ML estimates for known or invented materials (not calculations).

the interface of Ga₀.₈₇₅In₀.₁₂₅Sb with InP₀.₃₇₅As₀.₆₂₅ (substrate: InP(110)) was studied in ML-HSE06 + SOC (remark: this method failed a lab check), where its hole barrier from the first layer into the second equals 0.96 eV.